Surrogate-model predictions

formula, case, method, migration barrier [eV]
tetragonal ZrO2, "interstitial vanadium diffusion, +3 charge state", ML-r2SCAN, 2.22